Estimates from a network trained on simulations for possibly hypothetical materials

Formula & Symmetry & System & Theory & Surface energy [J/m2] \\
\hline
HfFeBiSnO$_{6}$ & R3 & (01$\bar{1}$5)-oriented surface & ML-r2SCAN+U & 0.82 \\